Values estimated by a neural network

Mg<sub>4</sub>IrPdSi<sub>2</sub> (P-6m2, #187) / ML-DFT (r2SCAN) / plasma energy 4.8 eV